Estimates, from a fitted model

-- ML-estimated Debye temperature of Ga0.1Sn0.9Pd3 is 300 kelvin
At room temperature, Ho0.6Sc0.4 has an ML-estimated Debye temperature Θ_D of 193 K.
Near room temperature, the ML-estimated characteristic Debye temperature of NiS2Zn is 280 K.
Hint: Co3Ga2La has an ML-estimated Debye temperature Θ_D of 340 kelvin.
Ge7Mo3 | ML-estimated Debye temperature θ_D | 470 K
material=BrCu4Er4O28Pb4Si4 (I4/m, tetragonal), property=ML-estimated Debye temperature θ_D, value=340 kelvin
Reminder to self: ML-estimated Debye temperature of RuSi2Tm = 330 K.